ML-r²SCAN+rVV10 predicts that Cd₃SeS₂ (space group Cc) has a hole eff. mass of 0.89 mₑ.
ML-r2SCAN gives Ba₃MgPtO₆ (space group C2/c) a hole eff. mass of 3.21 mₑ.
ML-r²SCAN+rVV10 gives Rb2TiCl5F (space group I4mm) a hole eff. mass of 1.79 mₑ.
ML-r²SCAN+rVV10 predicts that Pu2MgZnBr6F6 (space group R-3) has a hole eff. mass of 4.8 mₑ.
ML-r2SCAN predicts that Sr₂(CN₂)Cl₂ (space group C2/m) has a hole eff. mass of 4.1 mₑ.
ML-r2SCAN predicts that AlVMoO₇ (space group P1̄) has a hole eff. mass of 9.9 mₑ.
ML-r²SCAN+rVV10 predicts that GaN3H7S2 (space group P-1) has a hole eff. mass of 4.2 mₑ.
ML-r²SCAN+rVV10 predicts that BiTiAsO5 (space group P-1) has a hole eff. mass of 1.96 mₑ.
ML-r²SCAN+rVV10 predicts that Ge₉H₁₁FAg₂O₅ (space group P2₁) has a hole eff. mass of 1.69 mₑ.
ML-r2SCAN predicts that SnTePbS₃O₃ (space group P1̄) has a hole eff. mass of 2.04 mₑ.
ML-r²SCAN+U gives Sr₄Ca₂Ti₂BeO₁₁ (space group P6₃/m) a hole eff. mass of 4.2 mₑ.
ML-r2SCAN predicts that RaLaCuO₂(BO₃) (space group R32) has a hole eff. mass of 0.86 mₑ.
ML-r2SCAN gives Ag₂CdGeSe₄ (space group I4̄2m) a hole eff. mass of 0.71 mₑ.
ML-r²SCAN+rVV10 gives Sr₁₁MgSn₆Te₃Se₁₅ (space group Pc) a hole eff. mass of 0.36 mₑ.
ML-r²SCAN+rVV10 gives K2NpSb3 (space group Pc) a hole eff. mass of 2.09 mₑ.
ML-r²SCAN+U predicts that CaV3(PO4)4 (space group Pm) has a hole eff. mass of 6.2 mₑ.
ML-r2SCAN gives Zn₅Ge₆Pt₄F₃₀ (space group P3̄m1) a hole eff. mass of 9.8 mₑ.
ML-r2SCAN predicts that CsSrRhH₆ (space group F4̄3m) has a hole eff. mass of 33 mₑ.
ML-r2SCAN predicts that Ba₂InGaO₅ (space group Imma) has a hole eff. mass of 0.80 mₑ.
ML-r2SCAN gives CaTeO4 (space group P21/c) a hole eff. mass of 3.22 mₑ.
ML-r²SCAN+rVV10 gives KPrSnTe₃ (space group P3m1) a hole eff. mass of 0.68 mₑ.
ML-r2SCAN predicts that Li₂NpGe₂BiO₈ (space group I4̄m2) has a hole eff. mass of 29.3 mₑ.
ML-r²SCAN+rVV10 gives C12H16FSeO4 (space group P-1) a hole eff. mass of 10.6 mₑ.
ML-r2SCAN gives RbBi(CO3)2 (space group C2/c) a hole eff. mass of 6.0 mₑ.
ML-r2SCAN predicts that K₂BC₃N₃ (space group Fdd2) has a hole eff. mass of 3.9 mₑ.
ML-r²SCAN+rVV10 gives CsMgPS₄ (space group P2₁/m) a hole eff. mass of 1.53 mₑ.
ML-r²SCAN+rVV10 predicts that C₁₂H₁₀MgN₂O₆ (space group Cc) has a hole eff. mass of 10.7 mₑ.
ML-r²SCAN+rVV10 gives Pb3MgSe4 (space group Cmmm) a hole eff. mass of 0.176 mₑ.
ML-r²SCAN+rVV10 gives Ba2In2Ge7Te4F18 (space group Pccm) a hole eff. mass of 0.77 mₑ.
ML-HSE06 with spin-orbit coupling where it matters, averaged at 300 K, over all directions predicts that CdGaAlSe₄ (space group I4̄) has a direction-averaged hole mass from HSE06 of 1.02 mₑ.
ML-r²SCAN+rVV10 gives Rb₂RuIBr₅ (space group I4mm) a hole eff. mass of 1.98 mₑ.
ML-r2SCAN predicts that CsNaSeF6 (space group P312) has a hole eff. mass of 23.6 mₑ.